Properties predicted by machine learning.

With ML-r2SCAN, we obtain for Ca3 Ge4 Rh2 (C2/m) a smallest principal value of unscreened ħω_p of 2.25 eV.

Calculations on Ba3 Be2 O5 Se8 Si2 Zn4 (P-1) with ML-DD-r2SCANH yield a difference between the lowest direct and fundamental band gaps (E_dir − E_g) in DD-r2SCANH of 0.013 eV.